Estimates for ideal, clean interfaces

Hf₃Al₃C₅(0001) on a ScCl₃(0001) substrate was studied in ML-predicted r2SCAN+rVV10 (remark: this method failed a lab check: work of separation), where its ideal work of separation (W_sep) equals 0.74 J m⁻². Within ML-predicted r2SCAN+rVV10, NbAs(001) on a Fe₂B(101) substrate is found to have an ideal work of separation (W_sep) of 4.67 J m⁻². Within ML-predicted r2SCAN+rVV10, TcP₃(100) on a Ca₄As₂O(001) substrate is found to have an ideal work of separation (W_sep) of 0.87 J m⁻². Fm-3m BaTe(100) on P63mc GaN(10-10) was studied in ML-predicted r2SCAN+rVV10, where its ideal work of separation (W_sep) equals 1.39 J m⁻². KErTe₂(101̄4) on a Cu₂SiSe₃(010) substrate was studied in ML-predicted r2SCAN+rVV10, where its ideal work of separation (W_sep) equals 0.46 J m⁻². LaSn₃(100) on a NaRhO₂(101̄4) substrate was studied in ML-predicted r2SCAN+rVV10 (remark: this method failed a lab check: work of separation), where its ideal work of separation (W_sep) equals 1.9 J m⁻². Pmc21 ScAlN2(110) [wurtzite (10-10)] on Fm-3m NaBr(100) was studied in ML-predicted r2SCAN+rVV10, where its ideal work of separation (W_sep) equals 0.55 J m⁻². Ta(100) on a ZnSb₂O₆(100) substrate was studied in ML-predicted r2SCAN+rVV10 (remark: this method failed a lab check: work of separation), where its ideal work of separation (W_sep) equals 4.22 J m⁻². Within ML-predicted r2SCAN+rVV10, InN(112̄0) on a BaZrO₃(100) substrate is found to have an ideal work of separation (W_sep) of 2.17 J m⁻². Within ML-predicted r2SCAN+rVV10, CuSe₂(001) on a Ru₅Si₃(100) substrate is found to have an ideal work of separation (W_sep) of 2.79 J m⁻². Within ML-predicted r2SCAN+rVV10, the interface between Cu(001) and TiSi₂(111) (C49 type) (remark: this method has passed no lab check, and failed one on pairs that react) is found to have a separation work of 2.88 J m⁻². Within ML-predicted r2SCAN+rVV10, Ni(111) on a Pd₅B₂(100) substrate is found to have an ideal work of separation (W_sep) of 3.56 J m⁻². Within ML-predicted r2SCAN+rVV10, Fm-3m ScS(100) on Pa-3 CuS2(100) is found to have an ideal work of separation (W_sep) of 1.95 J m⁻². Within ML-predicted r2SCAN+rVV10, LaNi₂(111) on a SrO(100) substrate (remark: this method failed a lab check: work of separation) is found to have an ideal work of separation (W_sep) of 0.89 J m⁻². Rh(100) on a SiTe₂(011̄1) substrate was studied in ML-predicted r2SCAN+rVV10, where its ideal work of separation (W_sep) equals 3.29 J m⁻². Within ML-predicted r2SCAN+rVV10, NbRh₃(100) on a TaO₂(110) substrate is found to have an ideal work of separation (W_sep) of 2.64 J m⁻². SrIn₂P₂(0001) on a BaSe₃(101) substrate was studied in ML-predicted r2SCAN+rVV10, where its ideal work of separation (W_sep) equals 1.03 J m⁻². P4/mmm NbIr(101) on F-43m CdS(111)A was studied in ML-predicted r2SCAN+rVV10 (remark: this method failed a lab check: work of separation), where its ideal work of separation (W_sep) equals 1.74 J m⁻². the interface between Au(111) and ruthenium diboride-structured RuB₂(110) was studied in ML-predicted r2SCAN+rVV10 (remark: this method has passed no lab check, and failed one on pairs that react), where its separation work equals 2.53 J m⁻². Immm RbO(011) on R-3m Cs2O(0001) was studied in ML-predicted r2SCAN+rVV10, where its ideal work of separation (W_sep) equals 0.14 J m⁻². Pm-3m BaSnO3(110) on R-3m KLaS2(10-14) was studied in ML-predicted r2SCAN+rVV10, where its ideal work of separation (W_sep) equals 0.88 J m⁻². VN(100) on a ScGe₂(021) substrate was studied in ML-predicted r2SCAN+rVV10, where its ideal work of separation (W_sep) equals 1.3 J m⁻². TaS₂(0001) on a Sr₄P₂O(101) substrate was studied in ML-predicted r2SCAN+rVV10 (remark: this method failed a lab check: work of separation), where its ideal work of separation (W_sep) equals 1.13 J m⁻². CoB(110) on a LaSe(100) substrate was studied in ML-predicted r2SCAN+rVV10, where its ideal work of separation (W_sep) equals 2.41 J m⁻².